Estimated by a model fitted to DFT

cubic NbO(100) with a bcc V(110) overlayer was studied in ML-estimated r²SCAN+rVV10, where its interfacial work of separation equals 4.68 J m-2.

the interface between Sc(0001) and Si-terminated V3Si(111) (A15 structure) was studied in ML-estimated r²SCAN+rVV10 (remark: this method has passed no lab check, and failed one on pairs that react), where its interfacial work of separation equals 3.57 J m-2.

Within ML-estimated r²SCAN+rVV10, hexagonal Pm(0001) with a cubic TbHg(100) overlayer is found to have an interfacial work of separation of 2.35 J m-2.

Within ML-estimated r²SCAN+rVV10, the interface between Cu3Au(111) and LaOCl(001) (matlockite structure) (remark: this method failed a lab check: a work of adhesion's change between two substrates) is found to have an interfacial work of separation of 0.48 J m-2.

Within ML-estimated r²SCAN+rVV10, Fm-3m ThN(100) on Pnma Ru2Si(010) is found to have an interfacial work of separation of 2.95 J m-2.

orthorhombic YAlO3(001) with a monoclinic Ta6S(10-1) overlayer was studied in ML-estimated r²SCAN+rVV10 (remark: this method failed a lab check: work of separation), where its interfacial work of separation equals 2.25 J m-2.

Within ML-estimated r²SCAN+rVV10, cubic ScSb(100) with a tetragonal Ti5Si4(001) overlayer is found to have an interfacial work of separation of 1.87 J m-2.

Within ML-estimated r²SCAN+rVV10, tetragonal KAgO(101) with a cubic K2SiF6(111) overlayer is found to have an interfacial work of separation of 0.23 J m-2.

cubic YbHg(100) with a cubic ZrRu(100) overlayer was studied in ML-estimated r²SCAN+rVV10, where its interfacial work of separation equals 3.14 J m-2.

the interface between Ce(001) and HfO2(100) (polar orthorhombic hafnia structure) was studied in ML-estimated r²SCAN+rVV10 (remark: this method failed a lab check: a work of adhesion's change between two substrates), where its interfacial work of separation equals 1.92 J m-2.

Within ML-estimated r²SCAN+rVV10, the interface between V(110) and Si-terminated W5Si3(110) (W5Si3 structure) (remark: this method has passed no lab check, and failed one on pairs that react) is found to have an interfacial work of separation of 4.77 J m-2.

Within ML-estimated r²SCAN+rVV10, SiC(111)B [F-43m] with a rhombohedral Y2C(0001) overlayer (remark: this method failed a lab check: work of separation) is found to have an interfacial work of separation of 4.19 J m-2.

Im-3m W(110) on Pm-3m TlCl(100) was studied in ML-estimated r²SCAN+rVV10 (remark: this method failed a lab check: work of separation), where its interfacial work of separation equals 0.5 J m-2.

orthorhombic CsCuO(110) with a wurtzite-stannite Cu2ZnSiS4(010) overlayer was studied in ML-estimated r²SCAN+rVV10, where its interfacial work of separation equals 0.3 J m-2.

the interface between RuAl(110) and Ti-terminated PbTiO3(100) (tetragonal perovskite structure) was studied in ML-estimated r²SCAN+rVV10 (remark: this method failed a lab check: a work of adhesion's change between two substrates), where its interfacial work of separation equals 1.88 J m-2.

Within ML-estimated r²SCAN+rVV10, monoclinic AlNbO4(20-1) with a tetragonal CoPt(001) overlayer (remark: this method failed a lab check: work of separation) is found to have an interfacial work of separation of 0.88 J m-2.

monoclinic ZrTe3(001) with a tetragonal CuAu(110) overlayer was studied in ML-estimated r²SCAN+rVV10, where its interfacial work of separation equals 1.06 J m-2.

Within ML-estimated r²SCAN+rVV10, Pnma PtSi(100) on R3m NiS(11-20) is found to have an interfacial work of separation of 1.67 J m-2.

Within ML-estimated r²SCAN+rVV10, AlB2-type ThNi2(0001) with a monoclinic Ni3Sn4(001) overlayer is found to have an interfacial work of separation of 3.26 J m-2.

Within ML-estimated r²SCAN+rVV10, tetragonal WSi2(110) with a cubic Pd3Sn(100) overlayer is found to have an interfacial work of separation of 4.08 J m-2.

Within ML-estimated r²SCAN+rVV10, the interface between Mg(0001) and OsO2(110) (rutile structure) (remark: this method has passed no lab check, and failed one on pairs that react) is found to have an interfacial work of separation of 2.77 J m-2.

cubic Ir(100) with a cubic Ca(110) overlayer was studied in ML-estimated r²SCAN+rVV10, where its interfacial work of separation equals 3.7 J m-2.

Within ML-estimated r²SCAN+rVV10, cubic LaNi2(110) with a cubic AuZn(110) overlayer is found to have an interfacial work of separation of 2.89 J m-2.

orthorhombic Nb2C(100) with a D022 NbGa3(112) overlayer was studied in ML-estimated r²SCAN+rVV10, where its interfacial work of separation equals 3.71 J m-2.

Within ML-estimated r²SCAN+rVV10, Fm-3m HfB12(100) on F-43m ZnS(100) (remark: this method failed a lab check: work of separation) is found to have an interfacial work of separation of 1.57 J m-2.

monoclinic PbTi3O7(101) with a rhombohedral Sr2NBr(0001) overlayer was studied in ML-estimated r²SCAN+rVV10, where its interfacial work of separation equals 0.82 J m-2.

Within ML-estimated r²SCAN+rVV10, cubic Fe(100) with an orthorhombic NbB(001) overlayer is found to have an interfacial work of separation of 4.09 J m-2.

AlB2-type ThNi2(0001) with a bcc V(110) overlayer was studied in ML-estimated r²SCAN+rVV10, where its interfacial work of separation equals 5.09 J m-2.

Within ML-estimated r²SCAN+rVV10, rhombohedral NaInSe2(11-20) with a L21 Co2FeSi(111) overlayer (remark: this method failed a lab check: work of separation) is found to have an interfacial work of separation of 1.77 J m-2.

cubic MgAu(110) with a Td-WTe2(001) overlayer was studied in ML-estimated r²SCAN+rVV10, where its interfacial work of separation equals 0.66 J m-2.

Within ML-estimated r²SCAN+rVV10, cubic BeS(110) with a cubic Ni3Ge(100) overlayer (remark: this method failed a lab check: work of separation) is found to have an interfacial work of separation of 2.18 J m-2.

rutile CoF2(100) with a trigonal Si3N4(10-10) overlayer was studied in ML-estimated r²SCAN+rVV10, where its interfacial work of separation equals 3.35 J m-2.